Formula & Space group & Case & Theory & Remark & Result \\
\hline
a-Sb$_{37}$Se$_{7}$S$_{56}$ & - & - & ML-r2SCAN+rVV10 & a learned potential made the glass & density 4.13 g/cm³ \\
Ag16PdIn15F24Se8 & P1 & - & ML-r2SCAN+rVV10 & - & predicted band gap 0.00 eV \\
triclinic AlFO$_{9}$Si$_{2}$SnSr$_{2}$ & No. 1 & - & ML-HSE06 hybrid DFT & - & predicted band gap 5.65 eV \\
orthorhombic Ba$_{4}$N$_{5}$ & No. 55 & Ba$_{\mathrm{i}}$ diffusion, path: the easiest & ML-r2SCAN on a learned potential's paths & - & migration barrier 0.59 eV \\
cubic AlPt$_{3}$ & No. 221 & Al–Pt antisite pair, charge: 0 & ML-r2SCAN meta-GGA & - & energy to exchange two nearby atoms 1.68 eV \\
amorphous 39.3HfO$_{2}$·33.5ZrO$_{2}$·15.6Al$_{2}$O$_{3}$·11.6TeO$_{2}$ & - & - & ML-r2SCAN with HSE06's shift & a learned potential made the glass; this method failed a lab check & predicted Tauc gap 4.67 eV \\
orthorhombic In$_{4}$LaMn & No. 51 & - & ML-r2SCAN meta-GGA & - & shear modulus 29.9 GPa \\
amorphous 82SiO$_{2}$·18GeO$_{2}$ & - & - & ML-r2SCAN meta-GGA & a learned potential made the glass & static dielectric constant 4.07 \\
rhombohedral Hf$_{16}$N$_{28}$Y$_{11}$ & No. 166 & - & ML-GGA-PBEsol & - & shear modulus 159 GPa \\
tetragonal MnN$_{6}$NbPd$_{3}$ & No. 121 & - & ML-r2SCAN meta-GGA & - & bulk modulus 163 GPa \\
MgS0.8125Te0.1875/Hg0.375Cd0.625S on InP(001) & - & - & ML-HSE06 + spin-orbit coupling & this method failed a lab check & hole barrier from the first layer into the second -0.07 eV \\
monoclinic Al$_{2}$Ga$_{2}$O$_{8}$Si & No. 11 & - & ML-r2SCAN meta-GGA & - & shear modulus 83 GPa \\
interface of SrTiO$_{3}$ with SrSnO$_{3}$, strained to BaSnO$_{3}$ (001) & - & - & an ML model of a dielectric-dependent hybrid + spin-orbit coupling & this method failed a lab check & electron barrier from the first layer into the second -0.12 eV \\
orthorhombic O$_{5}$Se$_{2}$Zn (010) & No. 60 & from the bulk band edges & ML-r2SCAN meta-GGA & - & ionization energy 7.16 eV \\
trigonal CaSb$_{2}$Zn$_{2}$ & No. 164 & substitutional Ho on the Ca site & ML-HSE06 hybrid DFT & further charges may be stable; 4f levels left out & transition level above valence band (+1/0) 0.45 eV \\
tetragonal Ga$_{3}$LiS$_{2}$Sb$_{2}$ & No. 115 & - & ML-G0W0@HSE06 with spin-orbit coupling & - & predicted band gap 1.03 eV \\
LaPb$_{3}$(100) (Pm$\bar{3}$m) on a ThO$_{2}$(111) (Fm$\bar{3}$m) substrate & - & - & ML-r2SCAN+rVV10 with HSE06 band edges & this method failed a lab check & electron barrier 1.55 eV \\
rhombohedral P$_{2}$S$_{6}$Te & No. 146 & substitutional Cl on the S site & ML-r2SCAN+rVV10 with HSE06 band edges & further charges may be stable & transition level above valence band (0/-1) 1.28 eV \\
monoclinic O$_{28}$Ta$_{5}$Y$_{11}$ & No. 12 & vacancy on the O sublattice, under the most favorable growth conditions for the defect & ML-r2SCAN with HSE06 band edges & further charges may be stable & formation energy with Fermi level in mid gap 1.51 eV \\
tetragonal Ba$_{4}$Ga$_{5}$In$_{7}$Rh & No. 123 & - & ML-r2SCAN meta-GGA & - & plasma frequency 3.60 eV \\
a-Al$_{0.51}$Si$_{0.35}$Ca$_{0.14}$O$_{1.332}$N$_{0.182}$ & - & - & ML-r2SCAN meta-GGA & a learned potential made the glass & static dielectric constant 7.8 \\
tetragonal CuIn$_{3}$Ti$_{2}$ & No. 99 & - & ML-r2SCAN meta-GGA & - & energy of formation -0.17 eV/atom \\
monoclinic Nb$_{4}$S$_{4}$Ti & No. 12 & - & ML-r2SCAN meta-GGA & - & mean linear thermal expansion at 300 K 9.6 ppm/K \\
tetragonal Ba$_{2}$Bi$_{2}$Ca & No. 122 & - & ML-r2SCAN+rVV10 & - & bulk modulus 26.7 GPa \\